Q: What does ML-r²SCAN give for AlGaN₂(10-10) contacted by PtAl₂?
A: The interface energy is 1.17 J/m².

Task: estimate the ML-r²SCAN result for Sr2GaHfO6 in P21/c.
Answer: shear modulus 67 GPa

Task: estimate the ML-r²SCAN result for amorphous SiO₂/HfO₂ with a mixed-oxide dipole layer (75% Dy, 25% Y) (remark: a learned potential made the glass; this method failed a lab check; the HfO2 is largely crystalline).
Answer: threshold shift -0.388 V

Task: estimate the ML-r²SCAN result for the (0001) surface plane of Ca₉Mg₄NiPt₂₄ in No. 166.
Answer: surface energy 1.29 J/m²